Please note that all values here are machine-learned estimates of the indicated method's results, not actual calculations or measurements. Some random noise has been added.

For Ga (010)/ThO2 (110) with a sheet density of 6.3e14 Mg atoms per cm² between film and substrate (remark: not checked against measurements), we find the ML-estimated DFT-r2SCAN relaxed separation work (lower of the values for leaving the impurity on the film or on the substrate) to be 1.20 J/m2.
Q: What is the ML-estimated DFT-r2SCAN relaxed work of separation (cost per unit area of detaching the film, with the impurity on the more favourable face) for the Pd (001)/TiN (001) interface with 7.0 atoms of S per square nanometre (remark: not checked against measurements)? A: about 0.9 J/m2.
As for Cu (111) deposited over 9.4 B atoms per square nanometre on corundum-structured Al2O3 (11-20) (remark: this method failed a lab check: a work of adhesion's change between two substrates), the relaxed separation energy per unit area with ML-estimated r²SCAN+rVV10 comes out at about 1.1 J/m2.
For Sr (001) on Ti-ended Ti5Si3 (0001) with 2.1 atoms/nm² of H between them (remark: this method has passed no lab check, and failed one on pairs that react), the ML-estimated r²SCAN+rVV10 separation energy per unit area (after relaxation, impurity kept on the side that minimizes the energy) is 1.53 J/m2.
The table lists the ML-estimated DFT-r2SCAN relaxed work of separation for Cr (110) on CaF2 (111) with 3.9e14 atoms/cm² of P between them (remark: not checked against measurements) as 0.23 J/m2.
For Ti (0001) on VSi-ended V3Si (001) with 3.7 atoms of F per square nanometre trapped beneath the film (remark: not checked against measurements), the interfacial work of separation (both surfaces relaxed, impurity retained by the one that binds it more strongly) at the ML-estimated DFT-r2SCAN level of theory is about 2.53 J/m2.
Modelling an interface holding C at an areal density of 11.6 nm^-2 between Ag (111) and tetragonal zirconia-structured ZrO2 (001) (remark: not checked against measurements) with ML-estimated DFT-r2SCAN, one finds that the work of separation after relaxation is 0.40 J/m2.
